Estimated by a model fitted to DFT

| Crystal | Method | Remark | Work of separation [J/m²] |
|---|---|---|---|
| zirconium(0001)/lithium niobate-structured lithium tantalate (10−10) interface | estimated r²SCAN+rVV10 | this method failed a lab check: a work of adhesion's change between two substrates | 2.32 |
| orthorhombic scandium monosilicide (010) on tetragonal copper gallium sulfide (110) | estimated r²SCAN+rVV10 | this method failed a lab check: work of separation | 1.62 |
| Pm-3m ScRh3(100) on Pm-3m ThTe(111) | estimated r²SCAN+rVV10 | - | 4.28 |
| rhombohedral Ti5Al2C3(0001) on cubic scandium monosulfide (100) | estimated r²SCAN+rVV10 | - | 2.4 |
| cubic LuPd(111) on 1T-PtTe2(0001) | estimated r²SCAN+rVV10 | - | 1.8 |
| TiAl(101) on Ta2B(101) (CuAl2 structure) | estimated r²SCAN+rVV10 | this method has passed no lab check, and failed one on pairs that react | 3.94 |
| Pm-3m LaMg(110) on Fd-3m LaRu2(110) | estimated r²SCAN+rVV10 | - | 3.06 |
| orthorhombic iron monoboride (001) on cubic LaZn(110) | estimated r²SCAN+rVV10 | - | 2.86 |
| cubic LaCd(100) on rhombohedral antimony(0001) | estimated r²SCAN+rVV10 | - | 1.64 |
| barium(110)/C40-structured niobium disilicide (0001) interface | estimated r²SCAN+rVV10 | this method has passed no lab check, and failed one on pairs that react | 1.91 |
| orthorhombic hafnium pentatelluride (010) on cubic cesium lead fluoride (110) | estimated r²SCAN+rVV10 | this method failed a lab check: work of separation | 0.22 |
| C15 LuIr2(111) on hexagonal iron monostannide (10-10) | estimated r²SCAN+rVV10 | - | 3.33 |